At the ML-r²SCAN+rVV10 level, Cs₂HfF₆ [P3̄m1] (remark: without LO-TO splitting) shows a highest optical phonon frequency at Γ of 578 cm-1. At the ML-r²SCAN+rVV10 with HSE06 band edges level, hexagonal Mg (101̄0)/hexagonal CaTa₄O₁₁ (112̄0) (remark: this method failed a lab check) shows an electron injection barrier of 0.55 eV. At the ML-r²SCAN level, NbMnRhPd [Pmmm] shows an estimated energy band gap of 0.00 eV. At the ML-r²SCAN with HSE06 band edges level, a Se-on-Zn antisite in ZnCdSe₂ [Pbcm] (remark: further charges may be stable) shows a (0/-) thermodynamic transition level above the valence band edge of 1.54 eV.